Properties predicted by machine learning for possibly hypothetical materials (not simulated directly).

Compound, Symmetry, Case, Theory, Remark, Result
Ca2MgSc6Ag, I4mm, (112) surface, ML-r2SCAN+rVV10, -, E_surf 1.06 J/m^2
amorphous Sb15Ge11Ga5Se69, -, -, ML-r2SCAN+D3, a learned potential made the glass, estimated band gap excluding tail states 1.50 eV
Zn3Ga7Sn3Sb12P, "Cm, #8", -, "ML-r2SCAN+rVV10, quasi-harmonic to first order", -, αV/3 at 300 K (r2SCAN) 6.7 ×10⁻⁶ K⁻¹
Sc3Rh, Pnma, -, ML-DFT (r2SCAN), -, resistivity ρ at 300 K 177 μΩ-cm